Estimates from a network trained on simulations (not simulated directly).

non-crystalline SiTaScOx (Si:Ta:Sc = 48:40:12) by ML-r²SCAN (remark: a learned potential made the glass) → predicted gap with tail states 3.93 eV
Hf2Ga2In (Immm), (112) facet by ML-RPBE → nitrogen adsorption energy calculated with the RPBE functional -1.67 eV
CsCo24Ge26 (P6/mmm), (21-30) surface by ML-r²SCAN → work function 4.01 eV
La3Au4Zn2 (I4/mmm), (110) facet by ML-r²SCAN → work function 3.28 eV
CaZnMnN2 (P3m1), (01-14) surface by ML-r²SCAN → ionization energy 3.04 eV
Th5SiSe4 (Immm) by ML-HSE → predicted bandgap 0.00 eV
amorphous Si74Cr18Sc8 oxynitride with 39% N by ML-r²SCAN (remark: a learned potential made the glass) → predicted gap with tail states 2.32 eV
La5Cr18InN6O7 (C2/m) by ML-r²SCAN → modulus of rigidity (G) 80 GPa
Hf4Al2N (I4/mmm) by ML-r²SCAN+rVV10 → predicted bandgap 0.00 eV
BeInAsS (P1) by ML-r²SCAN+rVV10 → formation enthalpy -0.62 eV per atom
ML InSe/Rh (111) interface by ML-r²SCAN+rVV10 → work of adhesion W_adh for rigid separation 1.19 J/m2
MgClAl (P4mm) by ML-r²SCAN → bulk elastic modulus 32.6 GPa
TaTi5CoW4 (P-62m) by ML-r²SCAN → bulk elastic modulus 194 GPa
Sc2SnO5 (P21/c) by ML-r²SCAN → modulus of rigidity (G) 73 GPa
CsAlCr4Bi2O17 (P-1), Cs/Bi site exchange, charge: 0 by ML-r²SCAN → formation energy of a close antisite pair 1.99 eV
Os (0001)/α-cristobalite-type SiO2 (001) by ML-r²SCAN+rVV10 with HSE06 band edges → n-type barrier height 3.68 eV
non-crystalline P-Si-Nb-O-N (cation ratio P:Si:Nb = 66:26:8, N/(N+O) = 0.12) by ML-r²SCAN (remark: a learned potential made the glass) → low-frequency dielectric constant 5.77
amorphous Al60La24Si16 oxide by ML-HSE (remark: a learned potential made the glass) → predicted gap with tail states 5.44 eV
a-Ca–W–Hf–P (33 at.% Ca, 32 at.% W, 21 at.% Hf and 14 at.% P) by ML-r²SCAN (remark: a learned potential made the glass) → mass density ρ_m 7.90 g/cc
VB2/c-BN (001) contact by ML-r²SCAN with HSE06 band edges (remark: this method failed a lab check) → n-type barrier height 2.84 eV
Co2NiPtN (P4/mmm) by ML-r²SCAN → Drude plasma energy ħΩ_p 3.61 eV
a-Fe–Ti–Ni–Cr (64 at.% Fe, 14 at.% Ti, 13 at.% Ni and 9 at.% Cr) by ML-r²SCAN (remark: a learned potential made the glass) → mass density ρ_m 7.24 g/cc
ScZrCo6C4 (P42/mmc) by ML-r²SCAN → predicted bandgap 0.00 eV
Ba2SrUO6 (Fm-3m) by ML-r²SCAN → modulus of rigidity (G) 41.0 GPa